Machine-learning estimates, not calculations

Within surrogate r²SCAN+rVV10, P6222 NbSi2(0001) on R-3 Te4O9(0001) (remark: this method failed a lab check: work of separation) is found to have a W_sep of 1.7 J/m^2.

Within surrogate r²SCAN+rVV10, a trigonal Mg3Sb2(10-11)/orthorhombic BaCl2(001) junction is found to have a W_sep of 0.6 J/m^2.

Within surrogate r²SCAN+rVV10, Fm-3m ZrO2(111) on I4/m CsAgO(110) is found to have a W_sep of 0.4 J/m^2.

a film of TiN(001) on ruthenium diboride-type OsB2(210) was studied in surrogate r²SCAN+rVV10 (remark: this method has passed no lab check, and failed one on pairs that react), where its W_sep equals 1.7 J/m^2.

an orthorhombic Hf3AlN(021)/tetragonal NbTe4(100) junction was studied in surrogate r²SCAN+rVV10, where its W_sep equals 2 J/m^2.

a trigonal Ti3O(0001)/hexagonal Mo2GaC(0001) junction was studied in surrogate r²SCAN+rVV10, where its W_sep equals 5.7 J/m^2.

Within surrogate r²SCAN+rVV10, a fluorite-type PtIn2(110)/cubic perovskite KMgH3(110) junction (remark: this method failed a lab check: work of separation) is found to have a W_sep of 1 J/m^2.

Within surrogate r²SCAN+rVV10, a tetragonal LaCuOSe(101)/rhombohedral RbErS2(10-11) junction is found to have a W_sep of 0.8 J/m^2.

a cubic ZnTe(110)/rhombohedral RbNdSe2(0001) junction was studied in surrogate r²SCAN+rVV10, where its W_sep equals 0.2 J/m^2.

a hexagonal Zn(10-10)/monoclinic LuNbO4(110) junction was studied in surrogate r²SCAN+rVV10 (remark: this method failed a lab check: work of separation), where its W_sep equals 0.8 J/m^2.

Within surrogate r²SCAN+rVV10, F-43m AlSb(100) on P213 FeSi(100) is found to have a W_sep of 2.2 J/m^2.

F-43m VFeSb(100) on Fm-3m LiF(100) was studied in surrogate r²SCAN+rVV10, where its W_sep equals 0.5 J/m^2.